These calculated values have been blurred a little, so none is exact.

The approximate HSE06 with spin–orbit coupling number for the electron barrier from the first layer into the second of AlAs/In0.25Al0.5Ga0.25As0.875P0.125 on AlAs(001) is -0.2 eV.
For a Si₁₋ₓGeₓ (x = 0.25)/Si₁₋ₓGeₓ (x = 0.65625) heterostructure, (001) orientation, at the in-plane lattice constant of Si₀.₅₆₂₅Ge₀.₄₃₇₅, the electron barrier from the first layer into the second expected from approximate HSE06 with spin–orbit coupling is about 0.46 eV.
Within approximate HSE06 with spin–orbit coupling, the electron barrier from the first layer into the second for AlAs/Si0.03125Ge0.96875 on GaAs(110) (remark: this method failed a lab check: barrier for electrons) comes to 0.12 eV.
Going by approximate HSE06 with spin–orbit coupling, the electron barrier from the first layer into the second for GaSb/Hg0.1875Zn0.8125Te on GaSb(110) (remark: this method failed a lab check: barrier for electrons) should be about 0.2 eV.
For the electron barrier from the first layer into the second for SrZrO3/PbZr0.25Hf0.75O3 on PbZr0.25Hf0.75O3(001) (remark: this method failed a lab check: barrier for electrons), the approximate dielectric-dependent hybrid with spin–orbit coupling value is -1.30 eV.
The electron barrier from the first layer into the second for an In₀.₅Ga₀.₅As₀.₄₃₇₅Sb₀.₅₆₂₅/GaSb heterostructure, (001) orientation, at the in-plane lattice constant of GaSb, according to approximate HSE06 with spin–orbit coupling, is 0.56 eV.
Density functional theory with approximate HSE06 with spin–orbit coupling puts the electron barrier from the first layer into the second for an InₓGa₁₋ₓAs (x = 0.1875)/InₓGa₁₋ₓP (x = 0.5625) heterostructure, (110) orientation, at the in-plane lattice constant of GaAs at 0.19 eV.
As for an InSb/HgₓMg₁₋ₓTe (x = 0.0625) heterostructure, (110) orientation, at the in-plane lattice constant of InSb (remark: this method failed a lab check: barrier for electrons), the electron barrier from the first layer into the second with approximate HSE06 with spin–orbit coupling comes out at 1.3 eV.
Approximate HSE06 with spin–orbit coupling puts the electron barrier from the first layer into the second for an InₓGa₁₋ₓP (x = 0.3125)/Si₁₋ₓGeₓ (x = 0.875) heterostructure, (110) orientation, at the in-plane lattice constant of GaAs (remark: this method failed a lab check: barrier for electrons) at about -0.2 eV.
Based on approximate dielectric-dependent hybrid with spin–orbit coupling, the electron barrier from the first layer into the second for a K₀.₅Na₀.₅Ta₀.₂₅Nb₀.₇₅O₃/K₀.₅Ag₀.₅Ta₀.₂₅Sb₀.₇₅O₃ heterostructure, (001) orientation, at the in-plane lattice constant of K₀.₅Na₀.₅Ta₀.₂₅Nb₀.₇₅O₃ (remark: this method failed a lab check: barrier for electrons) is estimated at -0.2 eV.
Our approximate HSE06 with spin–orbit coupling estimate of the electron barrier from the first layer into the second for In0.4375Al0.4375Ga0.125As/AlP0.5Sb0.5 on InP(001) is about 0.2 eV.
The entry for In0.9375Al0.0625As/In0.1875Al0.0625Ga0.75Sb on GaSb(001) records the approximate HSE06 with spin–orbit coupling electron barrier from the first layer into the second as about 0.77 eV.
The value we adopt for the approximate dielectric-dependent hybrid with spin–orbit coupling electron barrier from the first layer into the second of the BiAlxSc1−xO3 (x = 0.75)/LaAlxSc1−xO3 (x = 0.25) interface, (001) orientation, at the in-plane lattice constant of SrTiO3 (remark: this method failed a lab check: barrier for electrons) is 2.53 eV.
The electron barrier from the first layer into the second obtained with approximate HSE06 with spin–orbit coupling for a ZnS₁₋ₓTeₓ (x = 0.875)/MgSe₁₋ₓTeₓ (x = 0.3125) heterostructure, (110) orientation, at the in-plane lattice constant of GaSb is about 0.4 eV.
